Estimates from a network trained on simulations for real and hypothetical materials (not calculations):

Li5La4Ge4O16F (P-1)
functional: ML-r2SCAN
static dielectric constant ε0: 13

orthorhombic BaSnS₃ (Cmcm)
functional: ML-HSE06
predicted energy band gap: 0.8 eV

tetragonal RaCrP (P4/nmm)
functional: ML-HSE06
predicted energy band gap: 0.0 eV

glassy Al–Hf–Si–O–N (18 at.% Al, 13.1 at.% Hf, 9.8 at.% Si, 31.9 at.% O and 27.2 at.% N)
functional: ML-r2SCAN+rVV10
remark: a learned potential made the glass
Young's modulus E: 168 GPa

monoclinic Sc₃MoC₄ (C2/m), (100) facet
functional: ML-r2SCAN
γ_surf: 2.0 J/m²

rhombohedral NiS(112̄0)/orthorhombic SrHfO₃(001) interface
functional: ML-r2SCAN+rVV10 with HSE06 band edges
remark: this method failed a lab check
Schottky barrier to the conduction band: 2.8 eV

monoclinic Bi₂MnTiO₆ (Pc), (010) facet
functional: ML-r2SCAN+U
γ_surf: 0.8 J/m²

rhombohedral ordered Ga₀.₂₅Al₀.₇₅As (R3m), Al self-interstitial, growth conditions most conducive to defect formation
functional: ML-r2SCAN+rVV10 with HSE06 band edges
remark: further charges may be stable
midgap formation energy: 3.4 eV